# Properties predicted by machine learning for materials that may not exist (not calculations)

With ML-DFT-HSE06, we obtain for Cs4CdSbAs (space group R3m) an ε$_{inf}$ of 5.15.